Approximate values from a learned model for materials that may not exist (not first-principles results):

Q: What does ML-r2SCAN shifted to the HSE06 gap give for InLi7As3O12F (space group Cc, no. 9)?
A: The predicted E_onset − Eg is 0.334 eV.

Task: estimate the ML-r2SCAN meta-GGA result for Y2Lu4CuGe2O14 (space group Cmc21).
Answer: vibrational free energy at 298 K 34 meV per atom

Q: What does ML-r2SCAN meta-GGA give for the barium iridium antimonide Ba3Ir2Sb4 (space group C2/m, no. 12)?
A: The lowest plasmon energy is 11.6 eV.

Task: estimate the ML-r2SCAN+rVV10 result for intermetallic BaSn3Bi3 (space group R-3, no. 148).
Answer: predicted Eg^SOC 0.00 eV

Q: What does ML-r2SCAN meta-GGA give for intermetallic LaCu2Ag4 (space group I4/mmm, no. 139)?
A: The dip reflectivity R_dip is 47.8 %.

Q: What does ML-r2SCAN meta-GGA give for RbHTeOF4 (space group P21)?
A: The maximum e31,f is 0.212 C/m2.

Task: estimate the ML-r2SCAN meta-GGA result for intermetallic MgGa3Fe4Pt6 (space group P2/c, no. 13).
Answer: reflectance (λ = 650 nm) 57.7 %

Task: estimate the ML-r2SCAN meta-GGA result for the yttrium platinum copper germanide Y2Pt2Cu3Ge (space group Cm, no. 8).
Answer: imaginary dielectric function ε2 (interband only) at 1.5 eV 21.8